Surrogate-model predictions for known or invented materials

At the ML-DFT (r2SCAN) level, tetragonal FeHfP2 in I41/amd shows a universal anisotropy index of 0.44.
According to ML-DFT (r2SCAN), cubic BaLi2Ga2 in Pn-3 has a universal anisotropy index of 0.35.
According to ML-DFT (r2SCAN), trigonal ZrNb2C2 in P-3m1 has a universal anisotropy index of 0.46.
According to ML-DFT (r2SCAN), orthorhombic Dy7Ir2Te2 in Imm2 has a universal anisotropy index of 0.254.
At the ML-r2SCAN+U level, monoclinic CaSe(AsO4)2 in C2/m shows a universal anisotropy index of 1.39.
At the ML-DFT (r2SCAN) level, orthorhombic ScPt4In6 in Pmm2 shows a universal anisotropy index of 0.34.
At the ML-r2SCAN+rVV10 level, hexagonal Ba6AuSb2 in P-62m shows a universal anisotropy index of 0.226.
According to ML-DFT (r2SCAN), triclinic Sr8ScAs6S in P1 has a universal anisotropy index of 0.37.
According to ML-DFT (r2SCAN), rhombohedral Co2CuIrGa4 in R-3m has a universal anisotropy index of 1.07.
According to ML-DFT (r2SCAN), cubic Al2Ni6B in Fm-3m has a universal anisotropy index of 1.46.
According to ML-r2SCAN+rVV10, monoclinic K6SnTe5 in C2/m has a universal anisotropy index of 0.94.
According to ML-DFT (r2SCAN), hexagonal TaMoAs2 in P-6m2 has a universal anisotropy index of 0.83.
At the ML-DFT (r2SCAN) level, Hf2RuC in R3m shows a universal anisotropy index of 0.58.
According to ML-DFT (r2SCAN), TaFe4In8 in I4/mmm has a universal anisotropy index of 0.30.
According to ML-r2SCAN+rVV10, Y2Te3 in P-1 has a universal anisotropy index of 0.36.
At the ML-r2SCAN+rVV10 level, monoclinic Sr6Bi2AsP in P21/c shows a universal anisotropy index of 0.49.